Machine-learning estimates for real and hypothetical materials (not simulated directly)

Within ML-HSE06 + SOC, the interface of In₀.₀₆₂₅Al₀.₃₁₂₅Ga₀.₆₂₅Sb with Al₀.₀₆₂₅Ga₀.₉₃₇₅As₀.₀₆₂₅Sb₀.₉₃₇₅, pseudomorphic on GaSb(001) (remark: this method failed a lab check) is found to have a valence band lineup (In₀.₀₆₂₅Al₀.₃₁₂₅Ga₀.₆₂₅Sb measured from Al₀.₀₆₂₅Ga₀.₉₃₇₅As₀.₀₆₂₅Sb₀.₉₃₇₅) of -0.07 eV. InP/In0.1875Al0.8125As0.1875Sb0.8125 on InP(110) was studied in ML-HSE06 + SOC (remark: this method failed a lab check), where its valence band lineup (InP measured from In₀.₁₈₇₅Al₀.₈₁₂₅As₀.₁₈₇₅Sb₀.₈₁₂₅) equals -0.94 eV. Within ML-HSE06 + SOC, the interface of gallium arsenide with In₀.₁₈₇₅Al₀.₈₁₂₅As₀.₁₂₅Sb₀.₈₇₅, pseudomorphic on Al₀.₅₆₂₅Ga₀.₄₃₇₅As₀.₂₅Sb₀.₇₅(001) (remark: this method failed a lab check) is found to have a valence band lineup (GaAs measured from In₀.₁₈₇₅Al₀.₈₁₂₅As₀.₁₂₅Sb₀.₈₇₅) of -0.05 eV. In0.5Ga0.5P/MgS on InP(110) was studied in ML-HSE06 + SOC (remark: this method failed a lab check), where its valence band lineup (In₀.₅Ga₀.₅P measured from MgS) equals 1.96 eV. Within ML-HSE06 + SOC, the interface of InGaAs (In content 56.25%) with In₀.₁₂₅Al₀.₅₆₂₅Ga₀.₃₁₂₅As₀.₃₇₅Sb₀.₆₂₅, pseudomorphic on GaAs(001) (remark: this method failed a lab check) is found to have a valence band lineup (In₀.₅₆₂₅Ga₀.₄₃₇₅As measured from In₀.₁₂₅Al₀.₅₆₂₅Ga₀.₃₁₂₅As₀.₃₇₅Sb₀.₆₂₅) of -0.41 eV. InP/In0.3125Al0.6875As0.875P0.125 on Zn0.25Cd0.75Se(001) was studied in ML-HSE06 + SOC (remark: this method failed a lab check), where its valence band lineup (InP measured from In₀.₃₁₂₅Al₀.₆₈₇₅As₀.₈₇₅P₀.₁₂₅) equals -0.14 eV. Within ML-HSE06 + SOC, the interface of In₀.₂₅Al₀.₃₇₅Ga₀.₃₇₅As with InGaAs (In content 62.5%), pseudomorphic on InP(001) (remark: this method failed a lab check) is found to have a valence band lineup (In₀.₂₅Al₀.₃₇₅Ga₀.₃₇₅As measured from In₀.₆₂₅Ga₀.₃₇₅As) of -0.14 eV. the interface of CdMgTe (Cd content 25%) with magnesium telluride, pseudomorphic on CdTe(001) was studied in ML-HSE06 + SOC (remark: this method failed a lab check), where its valence band lineup (Cd₀.₂₅Mg₀.₇₅Te measured from MgTe) equals 0.18 eV.